Learned estimates of DFT results for possibly hypothetical materials (not simulated directly):

- C<sub>16</sub>H<sub>10</sub>N<sub>2</sub>O<sub>3</sub> (P-1): ML-r²SCAN + spin-orbit coupling CB spin-splitting coefficient α 0.0000 eV Å
- C<sub>5</sub>H<sub>14</sub>Cl<sub>2</sub>N<sub>2</sub>O<sub>3</sub>Pt (P-1): ML-r²SCAN + spin-orbit coupling CB spin-splitting coefficient α 0.0000 eV Å
- Cs2La2Ti3O10 (I4/mmm): ML-r²SCAN + spin-orbit coupling CB spin-splitting coefficient α 0.0000 eV Å
- SrCaCl<sub>2</sub>Br<sub>2</sub> (P2<sub>1</sub>): ML-r²SCAN + spin-orbit coupling CB spin-splitting coefficient α 0.0732 eV Å
- Si<sub>2</sub>S<sub>3</sub> (Pnma): ML-r²SCAN + spin-orbit coupling CB spin-splitting coefficient α 0.0000 eV Å
- NaS3 (P21/c): ML-r²SCAN + spin-orbit coupling CB spin-splitting coefficient α 0.0000 eV Å
- Na<sub>4</sub>PoTe (Fm-3m): ML-r²SCAN + spin-orbit coupling CB spin-splitting coefficient α 0.0000 eV Å
- Ge32H36Cl2N4O4Ru (P-1): ML-r²SCAN + spin-orbit coupling CB spin-splitting coefficient α 0.0000 eV Å
- K<sub>5</sub>Ti<sub>6</sub>InGe<sub>3</sub>O<sub>22</sub> (P1): ML-r²SCAN + spin-orbit coupling CB spin-splitting coefficient α 0.0519 eV Å
- TlCaF3 (Pnma): ML-r²SCAN + spin-orbit coupling CB spin-splitting coefficient α 0.0000 eV Å
- Na3YbSi2O7 (P63/m): ML-r²SCAN + spin-orbit coupling CB spin-splitting coefficient α 0.0000 eV Å
- SrLaAgS<sub>3</sub> (Pnma): ML-r²SCAN + spin-orbit coupling CB spin-splitting coefficient α 0.0000 eV Å
- RbCaYCl<sub>6</sub> (P-31c): ML-r²SCAN + spin-orbit coupling CB spin-splitting coefficient α 0.0000 eV Å
- Mg2PtUO6 (C2/m): ML-r²SCAN + spin-orbit coupling CB spin-splitting coefficient α 0.0000 eV Å
- Sb4PdO7 (C2/m): ML-r²SCAN + spin-orbit coupling CB spin-splitting coefficient α 0.0000 eV Å
- SrLi3Sc2US8 (P21/c): ML-r²SCAN + spin-orbit coupling CB spin-splitting coefficient α 0.0000 eV Å
- Fr<sub>2</sub>SiBr<sub>6</sub> (Fm-3m): ML-r²SCAN + spin-orbit coupling CB spin-splitting coefficient α 0.0000 eV Å
- BiKS<sub>2</sub> (Cm): ML-r²SCAN + spin-orbit coupling CB spin-splitting coefficient α 0.7518 eV Å
- K2O (R-3m): ML-r²SCAN + spin-orbit coupling CB spin-splitting coefficient α 0.0000 eV Å
- C10H8Ag3ClSe2O4S2 (C2/c): ML-r²SCAN + spin-orbit coupling CB spin-splitting coefficient α 0.0000 eV Å
- orthorhombic ThH2Po (Pmmn, orthorhombic): ML-r²SCAN + spin-orbit coupling CB spin-splitting coefficient α 0.0000 eV Å
- Bi4ICl3O4 (P422): ML-r²SCAN + spin-orbit coupling CB spin-splitting coefficient α 0.4704 eV Å
- CaSbSe<sub>2</sub>I (C2/m): ML-r²SCAN + spin-orbit coupling CB spin-splitting coefficient α 0.0000 eV Å
- Tl<sub>6</sub>SeCl<sub>4</sub> (Cmmm): ML-r²SCAN + spin-orbit coupling CB spin-splitting coefficient α 0.0000 eV Å